Estimates, from a fitted model

# ML-estimated work function [eV]; ML-estimated thermal conductivity [W/(m K)]; ML-estimated Debye temperature [K]; ML-estimated mean atomic volume [Å³]; ML-estimated formation enthalpy [eV/atom]
MnCoO2 | 4.74 6.5 470 10.6 -1.67
LaB5.274Ga0.586 | 2.99 64 700 11.0 -0.54
Ga0.04Mo0.96 | 4.57 90 450 15.4 -0.02
La2GeBr2 | 3.75 1.33 190 33 -1.73
TaGe0.6958C0.2982 | 4.29 17.2 330 15.0 -0.47
CuBi(VS3)2 | 5.22 1.08 260 19.5 -0.70
HfC0.728O0.182 (space group No. 225) | 3.39 33.4 500 12.5 -1.50
CrPSe4 | 4.92 3.29 210 23 -0.40
SrPdO2 | 4.34 4.96 380 14.3 -1.93
CeB0.7425C0.2475 | 2.12 10.1 290 18.6 -0.48
CH6NSnF3 (space group No. 221) | 4.86 1.14 250 10.0 -0.97
CH6NSiI3 | 4.74 1.21 160 19.1 -0.37
B2CuC4O4N4 | 5.57 4.22 300 14.7 -0.63
Mn2AgCl5 | 5.14 0.94 190 23 -1.36
Gd3Ir | 3.02 3.05 160 27 -0.54
TeInSi | 4.67 5.8 200 29 -0.27
CsOs2As2 | 1.42 6.9 200 24 -0.23
GaSe2 | 5.19 2.09 210 25 -0.61
Al2BeC2 | 3.98 22.8 900 10.1 -0.29
MnAl0.1B3.9 | 5.00 24.4 1100 7.5 -0.26
DyTe4Mo2 | 4.49 1.64 220 25 -0.70
DySe (dysprosium monoselenide) | 2.96 20.8 220 23 -2.08
KB5.3865P0.2835 | 3.37 20.9 870 11.0 -0.26
Ca2Ce3SiF3 | 2.19 1.50 280 23 -2.31
FeH5N2SnBr3 | 4.35 1.08 200 16.9 -0.56
Li0.85Mg0.15 (space group No. 229) | 2.99 67 310 22 -0.01
Au0.95Pt0.05 | 5.28 190 170 16.8 0.03
Mo7Fe | 4.59 21.7 440 15.1 0.03
NdW6 (space group Pm-3m) | 3.26 25.1 290 17.6 0.12
CH6NMoCl3 | 4.79 1.35 240 13.1 -0.51
I2O7 | 6.55 5.6 270 14.4 -0.14
Ca(AlC)2 (space group No. 164) | 3.23 20.4 750 13.2 -0.43